Surrogate-model predictions

Calculations on pyrite-type PdAs$_2$(100)/cubic Co$_2$MnGa(100) with ML-r²SCAN+rVV10 yield a work of separation (WoS) of 2.9 J m⁻². With ML-r²SCAN+rVV10, we obtain for Zr(0001) on B-ended TiB2(0001) (aluminium diboride structure) (remark: this method has passed no lab check, and failed one on pairs that react) an interfacial cleavage energy of 7.4 J m⁻². With ML-r²SCAN+rVV10, we obtain for fcc Cu(110)/tetragonal TiGa$_3$(101) a work of separation (WoS) of 3.2 J m⁻². With ML-r²SCAN+rVV10, we obtain for Ag(001) on SiO2(001) (α-cristobalite structure) (remark: this method failed a lab check: a work of adhesion's change between two substrates) an interfacial cleavage energy of 1.1 J m⁻². With ML-r²SCAN+rVV10, we obtain for cubic ZrMo$_2$(110)/C-type Dy$_2$O$_3$(110) (remark: this method failed a lab check: work of separation) a work of separation (WoS) of 2.3 J m⁻². Calculations on Fm-3m Al(100) on Fm-3m DyH2(111) with ML-r²SCAN+rVV10 yield a work of separation (WoS) of 1.4 J m⁻². With ML-r²SCAN+rVV10, we obtain for cubic SrSe(100)/hexagonal GaN(10-10) a work of separation (WoS) of 0.7 J m⁻². With ML-r²SCAN+rVV10, we obtain for cubic LaH$_2$(111)/α-Th(100) a work of separation (WoS) of 1.6 J m⁻². With ML-r²SCAN+rVV10, we obtain for cubic YPd$_3$(111)/hexagonal Cr$_2$AlC(0001) a work of separation (WoS) of 4.2 J m⁻². With ML-r²SCAN+rVV10, we obtain for CuAu-type NbIr(101)/hcp Er(10-11) a work of separation (WoS) of 3.6 J m⁻². With ML-r²SCAN+rVV10, we obtain for Mo(110) bonded to PbWO$_4$(001) (scheelite structure) (remark: this method failed a lab check: a work of adhesion's change between two substrates) an interfacial cleavage energy of 1.4 J m⁻². With ML-r²SCAN+rVV10, we obtain for Os(0001) bonded to MoO$_2$(010) (tugarinovite structure) (remark: this method has passed no lab check, and failed one on pairs that react) an interfacial cleavage energy of 2.1 J m⁻².